Machine-learning estimates, not calculations

* 4H-SiC (space group P63mc), As on Si's site next to Te on C's site: ML-HSE06 (remark: shallow levels aren't counted) transition level for +3/+1 relative to the VBM 1.55 eV
* wurtzite GaN, C on N's site next to Hf on Ga's site: estimated HSE06 (remark: shallow levels aren't counted) position of the +1/0 level above the VBM 0.32 eV
* monoclinic HfO2 (space group P21/c), interstitial Cr atom as a nearest neighbour of La at a site normally held by Hf: ML-predicted HSE06 complex binding energy, La_Hf(-1) + Cr_i(0) → La_Hf–Cr_i(-1) 0.34 eV
* α-Al2O3 (space group R-3c), nearest-neighbour configuration of Mn occupying one Al site and one Si atom in place of a host Al atom: surrogate HSE06 pair binding energy (Mn_Al(-1) + Si_Al(+1) → Mn_Al–Si_Al(0)) 0.66 eV
* rhombohedral YOF, Ti on interstitial sites [+4]: ML-predicted r2SCAN migration barrier 1.94 eV
* bulk hexagonal BN, B_N-Cr_i pair: ML-HSE06 (remark: shallow levels aren't counted) E(0/-1) − E_VBM 4.59 eV
* alpha-quartz GeO2 (space group P3121), complex of fluorine replacing an oxygen atom and titanium substituting for germanium: surrogate HSE06 fixed-charge binding energy for F_O(+1) + Ti_Ge(0) → F_O–Ti_Ge(+1) 0.42 eV
* wurtzite AlN, Nb_Al-O_N pair: estimated HSE06 (remark: shallow levels aren't counted) thermodynamic +1/0 level above the valence band 4.43 eV
* quartz (SiO2) (space group P3221), H_i-K_i pair: surrogate HSE06 binding energy when E_F lies at mid-gap -0.63 eV
* ZrO2, Ba substituting Zr and migrating via a Zr vacancy, q = -6, monoclinic: estimated r2SCAN migration barrier 2.96 eV
* hafnon, HfSiO4, 1NN complex of Ga occupying one Si site with the Sc_Hf substitutional defect: ML-predicted HSE06 neutral complex dissociation energy 0.51 eV
* monoclinic Ga2O3, Nb_Ga-H_i complex: ML-predicted HSE06 reaction energy gain for Nb_Ga(0) + H_i(+1) → Nb_Ga–H_i(+1) 0.12 eV
* bixbyite In2O3 (space group Ia-3), Ti_In-Mn_i pair: ML-HSE06 (remark: shallow levels aren't counted) ε(+3/+2) − E_V 1.58 eV
* hexagonal La2O3, Li at a site normally held by La directly beside N substituting for O: surrogate HSE06 binding energy (positive if they attract) (between neutral defects) 2.74 eV
* Cu, Cl_Cu bound to a nearest-neighbour Cu vacancy, fcc: ML-estimated r2SCAN migration barrier 0.76 eV
* GaAs (space group F-43m), vacancy-mediated phosphorus diffusion, zinc-blende, on Ga's site, paired with a vacancy of Ga, charge -1: ML-estimated r2SCAN migration energy 2.69 eV
* cubic diamond (C), Na_i interstitial beside Pd in place of one C atom: ML-predicted HSE06 (remark: shallow levels aren't counted) transition level below conduction band (+1/0) 3.54 eV
* α-SnO (space group P4/nmm), Cl on O's site next to a vacancy of O: ML-estimated HSE06 pair binding energy for a Fermi level at the conduction band's bottom 0.25 eV
* cubic Y2O3, Si on the O site beside N on the O site: ML-HSE06 energy gain upon N_O(-1) + Si_O(-2) → N_O–Si_O(-3) -0.28 eV
* HfZrO4 (space group Pc), B on Hf's site next to Sr on Zr's site, an ordered alloy: surrogate HSE06 energy released by the reaction B_Hf(-1) + Sr_Zr(0) → B_Hf–Sr_Zr(-1) 1.93 eV
* c-Si, complex of Ag at a site normally held by Si and H substituting for Si at nearest-neighbour separation: surrogate HSE06 binding energy of the pair in charge state -1 1.52 eV